Compound  Method  Electron barrier [eV]
Ti(0001) on LiCl(001) (rock salt structure)  ML-r2SCAN+rVV10 with HSE06 band edges  2.5